Properties predicted by machine learning for known or invented materials (not first-principles results)

Compound	Symmetry	Case	Method	Remark	Result
graphite contact to ML bismuth selenide	-	-	ML-r2SCAN+rVV10 with HSE06 band edges	this method failed a lab check	electron barrier -0.61 eV
indium vanadate(010) surface	Cmcm	from the bulk band edges	ML-hybrid DFT (HSE06)	-	ionization potential 9.99 eV